Estimates, from a fitted model

Columns: ML-estimated longitudinal sound velocity [m/s]; ML-estimated highest phonon frequency [cm⁻¹]; ML-estimated thermal conductivity κ [W/(m K)]; ML-estimated atomic volume [Å³]; ML-estimated energy of formation [eV/atom]
Rb₂B₂S₅: 3194, 1053, 1.31, 25.3, -0.93
Na2BaMn(PS4)2: 4045, 586, 1.01, 23.7, -1.11
Ti₂CSe: 7102, 593, 21.2, 13.44, -1.21
CsFe₁.₉₉Co₀.₀₁As₂: 3639, 290, 2.53, 23.0, -0.38
ScPSe3: 3530, 471, 3.56, 24.4, -1.01
GaGeTe₃: 2886, 300, 1.04, 29.8, -0.27
Mg₂.₉₉Ag₀.₀₁Sb₂: 3876, 248, 1.64, 26.3, -0.48
Mg₂Si₀.₃₉Pb₀.₃Sn₀.₃Bi₀.₀₁: 5125, 274, 2.61, 24.2, -0.23
CuGaRe₂: 4798, 231, 21.5, 13.97, -0.02
AlSnS₃: 3993, 457, 1.40, 22.4, -0.88
Ta₂Ti₂O₉: 6735, 913, 2.87, 12.10, -3.16
GdZr₃: 4100, 168, 11.6, 24.9, -0.08
Ar₀.₈₅Ir₀.₁₅: 2319, 318, 2.45, 34.4, -0.37
LuCo₀.₃₂Ni₀.₆₈Sb: 4400, 212, 2.74, 19.88, -0.83
Ba2SrTl2(CuO4)2: 4650, 578, 1.75, 14.92, -1.75
ClF: 2605, 644, 1.77, 20.0, -0.50